Q: What does ML-r2SCAN+rVV10 with HSE06 band edges give for the VFeSb(110)/NaI(100) heterointerface, coincidence cell 2?
A: The VBO (VFeSb relative to NaI) is 2.55 eV.